According to ML-r²SCAN+rVV10, GeKP (#160) has a conduction-band effective mass of 0.3 m0. According to ML-r²SCAN+rVV10, AsGeTe₃ (#162) has a conduction-band effective mass of 0.13 m0. At the ML-r²SCAN level, F₄ScTl (#15) shows a conduction-band effective mass of 1.2 m0. According to ML-r²SCAN+rVV10, FrI₆K₅ (#12) has a conduction-band effective mass of 0.3 m0. At the ML-r²SCAN+rVV10 level, CsNa6La3Tl2I18 (R3) shows a conduction-band effective mass of 9 m0. According to ML-r²SCAN, Cl₆SrZn₂ (#87) has a conduction-band effective mass of 0.5 m0. According to ML-r²SCAN, Ca2Cd4Cu2S7 (Pc) has a conduction-band effective mass of 0.25 m0. At the ML-r²SCAN+U level, Ca₄O₅V (#87) shows a conduction-band effective mass of 0.9 m0. At the ML-r²SCAN+U level, CrMg₁₄O₁₆V (#47) shows a conduction-band effective mass of 4 m0. At the ML-r²SCAN+rVV10 level, TlGdMgCl6 (P-31c) shows a conduction-band effective mass of 20 m0. At the ML-r²SCAN level, BHO₈S₂ (#5) shows a conduction-band effective mass of 0.6 m0. At the ML-r²SCAN+rVV10 level, Bi₄InO₁₆Sr₅V₃ (#58) shows a conduction-band effective mass of 0.8 m0. At the ML-r²SCAN level, ClF₆LaTi (#11) shows a conduction-band effective mass of 21 m0. At the ML-r²SCAN+rVV10 level, BrCdCl₃Cs₂ (#52) shows a conduction-band effective mass of 0.5 m0. According to ML-r²SCAN, Al₆Li₂MnSe₄Te₇ (#1) has a conduction-band effective mass of 1.8 m0. According to ML-r²SCAN, Lu₂Mg₃O₆ (#160) has a conduction-band effective mass of 0.4 m0. At the ML-r²SCAN+U level, CuMnO₄Si (#62) shows a conduction-band effective mass of 3 m0. At the ML-r²SCAN+rVV10 level, AgPt2AuF8 (P-1) shows a conduction-band effective mass of 3 m0. According to ML-r²SCAN+rVV10, As₂PtS₆Tl₂ (#9) has a conduction-band effective mass of 0.7 m0. At the ML-r²SCAN+rVV10 level, BaSr2PbTe4 (Pmm2) shows a conduction-band effective mass of 0.3 m0. According to ML-r²SCAN+U, FeLa₂O₆V (#2) has a conduction-band effective mass of 4 m0. According to ML-r²SCAN, Ag₃F₈In (#26) has a conduction-band effective mass of 7 m0. According to ML-r²SCAN+rVV10, Bi₃KSe₅ (#62) has a conduction-band effective mass of 0.4 m0. At the ML-r²SCAN+rVV10 level, AgBr₄GeNa (#74) shows a conduction-band effective mass of 0.5 m0. At the ML-r²SCAN+rVV10 level, HfCO3 (C2/m) shows a conduction-band effective mass of 1.4 m0. At the ML-r²SCAN+rVV10 level, FHNiO (#186) shows a conduction-band effective mass of 4 m0. At the ML-r²SCAN level, Na2In(SO4)F3 (Cmce) shows a conduction-band effective mass of 0.6 m0. According to ML-r²SCAN+rVV10, Au₃Se₄Ta (#215) has a conduction-band effective mass of 0.20 m0. According to ML-r²SCAN, Be₃Ga₂N₄ (#12) has a conduction-band effective mass of 0.4 m0. At the ML-r²SCAN+rVV10 level, I₂KNa₂Te₄Tl₃ (#15) shows a conduction-band effective mass of 0.4 m0. According to ML-r²SCAN, Cr₄MnS₈Zn (#216) has a conduction-band effective mass of 0.7 m0. According to ML-r²SCAN+rVV10, HfLa₂N₅SrY (#3) has a conduction-band effective mass of 0.4 m0.